Estimated by a model fitted to DFT

ML-estimated r2SCAN+rVV10 predicts that Y<sub>2</sub>Ti<sub>2</sub>O<sub>7</sub>(110) (Fd-3m) covered by BaMgF<sub>4</sub>(010) (Cmc2<sub>1</sub>) has a work of separation of 0.74 J/m². ML-estimated r2SCAN+rVV10 gives TmAu(110) (Pm-3m) covered by Cu<sub>3</sub>Al(001) (Pmmn) a work of separation of 2.68 J/m². ML-estimated r2SCAN+rVV10 gives Ag<sub>2</sub>F(10-10) (P-3m1) covered by NdHg(110) (Pm-3m) a work of separation of 2.64 J/m². ML-estimated r2SCAN+rVV10 predicts that SrTiN<sub>2</sub>(001) (P4/nmm) covered by SrBi<sub>2</sub>Ta<sub>2</sub>O<sub>9</sub>(100) (Cmc2<sub>1</sub>) has a work of separation of 1.47 J/m². ML-estimated r2SCAN+rVV10 predicts that TiC(100) (Fm-3m) covered by Zr<sub>9</sub>S<sub>2</sub>(001) (I4<sub>1</sub>/amd) has a work of separation of 3.18 J/m². ML-estimated r2SCAN+rVV10 gives Al(100) (Fm-3m) covered by MnGa(001) (P4/mmm) a work of separation of 4.17 J/m². ML-estimated r2SCAN+rVV10 gives InP(110) (F4̄3m) on a Cs₂PtCl₆(110) (Fm3̄m) substrate a work of separation of 0.25 J/m². ML-estimated r2SCAN+rVV10 predicts that TbTe(100) (Fm-3m) covered by SrMg(111) (Pm-3m) has a work of separation of 0.93 J/m².